This document contains no calculations or measurements, only machine-learned estimates of what each named method would give. Some random noise has been added.

Next is a complex of the Fe interstitial and an interstitial Ni atom at nearest-neighbour separation in GaN (P63mc), where ML-predicted HSE06 puts the pairing energy (isolated neutral defects minus neutral pair, positive if bound) at 2.3 eV.
With ML-predicted r2SCAN+rVV10, the interfacial work of separation for the Ca(001)/rhenium diboride-type ReB2(11-20) junction incorporating 3.6e14 H atoms per square centimetre (remark: this method has passed no lab check, and failed one on pairs that react) is 3.0 J/m².
Result for K(110) in contact with FeB-type TiSi(001) across an interface containing 1.71 ML of Zr (remark: not checked against measurements), ML-predicted r2SCAN level, work of separation after relaxation: 0.6 J/m².
Estimated pair binding energy (energy of the isolated neutral defects minus that of the neutral pair) for one Fe atom in place of a host Si atom adjacent to a single Se atom replacing Si in SiGe (F-43m) (ML-predicted HSE06): 1.6 eV.
With the ML-predicted HSE06 functional, the attachment energy (one extra neutral interstitial joining a neutral cluster, positive if bound) for the vacancy-dopant cluster MgV in Ge with interstitial Na attached works out to 1.75 eV.
The ML-predicted r2SCAN value of the best-site segregation energy for substitutional In at the boundary between Si(001) and a film of amorphous ScTaO4 (remark: an idealized interface; a learned potential made the glass) is about 0.1 eV.
The short answer is that the ML-predicted HSE06 defect-pair binding energy (all species neutral, positive for attraction) for the nearest-neighbour configuration of substitutional Pd on the Ge site and the Re-on-Ge substitution in germanium is about 0.00 eV.
For Mo(110) deposited over 4.0 C atoms per square nanometre on Si-ended CoSi(111) (FeSi structure) (remark: this method has passed no lab check, and failed one on pairs that react), the ML-predicted r2SCAN+rVV10 relaxed interfacial work of separation is 4.3 J/m2.
Q: What is the ML-predicted r2SCAN solute segregation energy (energy with the dopant at its preferred interface site less that with it in the semiconductor) for Zn at a site normally held by Ge at the interface of Ge(001) with an overlayer of Ta5Si3 (remark: an idealized interface)? A: about -1.43 eV.
The ML-predicted HSE06 data give the binding energy for the Ca_Si substitutional defect and Pt substituting for Si side by side in SiO2 (P3221) (remark: all defects neutral) as about 3.3 eV.
ML-predicted HSE06 | Ta occupying one Si site with Be at a site normally held by Si as its nearest neighbour in SiGe, ordered as zinc blende (the real alloy is random) (remark: all defects neutral) | defect-defect binding energy | 1.1 eV
For a system consisting of a pair of adjacent defects in SiGe, ordered as zinc blende (the real alloy is random) comprising one Ni atom in place of a host Si atom and Mg at a site normally held by Si, the ML-predicted HSE06 binding energy (drop in energy from two distant neutral defects to one neutral pair) is 0.8 eV.
Applied to Au(111) in contact with BaO-ended cubic perovskite-type BaZrO3(001) across an interface containing 4.5e14 atoms/cm² of F (remark: not checked against measurements), ML-predicted r2SCAN gives the relaxed film-substrate work of separation as 0.2 J/m².
